Machine-learning estimates, not calculations

estimated HSE06 hybrid DFT gives a lithium interstitial paired with antisite hafnium on the oxygen sublattice in ferroelectric orthorhombic hafnium(IV) oxide a binding energy (positive if they attract) (Hf_O(-2) + Li_i(+1) → Hf_O–Li_i(-1)) of 0.98 eV.
ML-estimated HSE06 hybrid DFT predicts that a gallium self-interstitial paired with phosphorus incorporated on the gallium sublattice in GaSb (gallium(III) antimonide) (remark: shallow levels aren't counted) has a transition level above valence band (+3/+1) of 0.04 eV.
surrogate HSE06 hybrid DFT predicts that lutetium incorporated on the silicon sublattice paired with gallium incorporated on the silicon sublattice in α-quartz silicon(IV) oxide has a binding energy (positive if they attract) (Ga_Si(-1) + Lu_Si(-1) → Ga_Si–Lu_Si(-2)) of -1.18 eV.
ML-estimated HSE06 hybrid DFT predicts that a carbon interstitial paired with niobium incorporated on the zirconium sublattice in monoclinic zirconium(IV) oxide has a binding energy (positive if they attract) (Nb_Zr(+1) + C_i(0) → Nb_Zr–C_i(+1)) of 0.62 eV.
ML-predicted HSE06 hybrid DFT gives niobium incorporated on the zinc sublattice paired with iron incorporated on the zinc sublattice in ZnO (zinc monoxide) (remark: shallow levels aren't counted) a transition level above valence band (+2/+1) of 2.06 eV.
ML-HSE06 hybrid DFT predicts that phosphorus incorporated on the indium sublattice paired with magnesium incorporated on the gallium sublattice in monoclinic InGaZnO4 (indium gallium zinc oxide) (P2/m, #10) (atomically ordered alloy) has a binding energy (positive if they attract) (Mg_Ga(0) + P_In(+2) → Mg_Ga–P_In(+2)) of 0.42 eV.
estimated HSE06 hybrid DFT predicts that a carbon interstitial paired with palladium on a lattice site in Si (elemental silicon) (remark: shallow levels aren't counted) has a transition level above valence band (0/-1) of 0.75 eV.
estimated HSE06 hybrid DFT predicts that a sodium interstitial paired with niobium incorporated on the aluminum sublattice in AlN (aluminium nitride) has a binding energy (positive if they attract) (Nb_Al(+1) + Na_i(+1) → Nb_Al–Na_i(+2)) of -0.26 eV.
ML-HSE06 hybrid DFT predicts that a phosphorus self-interstitial paired with an iron interstitial in InP (indium monophosphide) has a binding energy (positive if they attract) (Fe_i(0) + P_i(-1) → Fe_i–P_i(-1)) of 0.79 eV.
ML-predicted HSE06 hybrid DFT gives manganese incorporated on the gallium sublattice paired with germanium incorporated on the gallium sublattice in GaP (gallium monophosphide) (remark: shallow levels aren't counted) a transition level above valence band (0/-1) of 1.92 eV.
estimated HSE06 hybrid DFT gives tungsten incorporated on the boron sublattice paired with sulfur incorporated on the nitrogen sublattice in c-boron nitride (remark: shallow levels aren't counted) a transition level below conduction band (+4/+3) of 4.87 eV.
ML-predicted HSE06 hybrid DFT predicts that zirconium incorporated on the aluminum sublattice paired with iron incorporated on the aluminum sublattice in sapphire (aluminum(III) oxide) (remark: shallow levels aren't counted) has a transition level above valence band (0/-1) of 6.32 eV.
ML-predicted HSE06 hybrid DFT predicts that magnesium incorporated on the tungsten sublattice paired with boron incorporated on the tungsten sublattice in 2H-tungsten(IV) selenide has a binding energy (positive if they attract) (between neutral defects) of 1.07 eV.
ML-HSE06 hybrid DFT predicts that Cl on O's site next to interstitial Cr in Cu2O (Pn-3m) has a binding energy (positive if they attract) (between neutral defects) of 1.21 eV.
ML-predicted HSE06 hybrid DFT gives vacancy-assisted diffusion of substitutional manganese on silicon sites in cubic SiC (carborundum) (F-43m, #216) (3C, charge state -2) a migration barrier of 3.85 eV.
ML-HSE06 hybrid DFT predicts that a potassium interstitial paired with niobium incorporated on the magnesium sublattice in MgO (magnesium monoxide) (remark: shallow levels aren't counted) has a transition level above valence band (+2/+1) of 4.91 eV.